Surrogate-model predictions

| compound | theory | remark | separation work [J/m2] |
|---|---|---|---|
| hafnium(0001) deposited on MnP-type nickel germanide (111) | ML-r2SCAN+rVV10 | this method has passed no lab check, and failed one on pairs that react | 3.8 |